Estimates, from a fitted model

# ML-estimated lattice thermal conductivity [W/mK]; ML-estimated bulk modulus [GPa]; ML-estimated atomic volume [Å³/atom]
BeSnSb2, 9.8, 55, 27
Nb0.782Mo0.068RhSb, 3.57, 143, 19.3
La3Ga5O12 (space group Ia-3d), 5.1, 153, 12.9
RuGe0.1Sb2Te0.9, 1.33, 78, 24
Nb0.8245Ta0.0255CoSb, 4.11, 149, 17.7
ZnSb2Te (space group Im-3), 1.84, 41.2, 29
GeTeS, 2.15, 20.1, 28
Hg3Os, 1.59, 93, 20